At ambient conditions the ML-estimated rigidity modulus of Te5SbAs2 is 18.1 GPa.
fwiw the ML-estimated shear modulus of Sn3CS5 is 12.1 GPa